A fitted model's guesses for materials that may not exist.

| crystal | space group | system | method | remark | charge-state transition level (0/-) referenced to the VBM [eV] |
|---|---|---|---|---|---|
| triclinic Ca2GePtSi2O10 | P-1, no. 2 | Sn_Pt center | ML-r2SCAN with HSE06 band edges | further charges may be stable | 3.3 |
| orthorhombic MgCuP | Pnma, no. 62 | Si_P center | ML-r2SCAN with HSE06 band edges | further charges may be stable | 0.0 |
| rock-salt KH | - | Nd_K center | ML-HSE06 hybrid DFT | further charges may be stable; 4f levels left out | 4.4 |
| Tl2Zn3S4 | C222 | As on S's site | ML-DD-RSH-CAM | further charges may be stable | 0.5 |
| monoclinic Ga2Ag2Bi2Se4O3 | C2, no. 5 | Am_Bi center | ML-HSE06 hybrid DFT | further charges may be stable | 0.8 |
| rhombohedral Ag3BO3 | R-3c, no. 167 | N_O center | ML-r2SCAN with HSE06 band edges | further charges may be stable | 1.6 |
| tetragonal KMgP | P4/nmm, no. 129 | K_Mg center | ML-HSE06 hybrid DFT | further charges may be stable | 0.4 |
| monoclinic LaVO4 | - | vanadium on the La site | ML-HSE06 hybrid DFT | further charges may be stable | 3.5 |
| trigonal SrGeTeO6 | P312, no. 149 | V_Ge center | ML-r2SCAN with HSE06 band edges | further charges may be stable | 2.8 |
| Mg3WN4 | Pmn21 | Al on Mg's site | ML-HSE06 hybrid DFT | further charges may be stable | 4.5 |
| triclinic ZnAl3ON3 | P1, no. 1 | Pt_Zn center | ML-HSE06 hybrid DFT | further charges may be stable | 2.6 |
| tetragonal Rb3SbO4 | I-42m, no. 121 | Sb_i center | ML-HSE06 hybrid DFT | further charges may be stable | 3.5 |
| YSeF | P21/m | Eu on Y's site | ML-r2SCAN with HSE06 band edges | further charges may be stable | 1.4 |
| K3AuO2 | C2/c | Ba on K's site | ML-r2SCAN with HSE06 band edges | further charges may be stable | 2.8 |
| rhombohedral AlF3 | R-3c, no. 167 | Mg_Al center | ML-DD-RSH-CAM | further charges may be stable | 4.2 |
| cubic In3AlP4 | P-43m, no. 215 | Mn_In center | ML-r2SCAN with HSE06 band edges | further charges may be stable | 0.5 |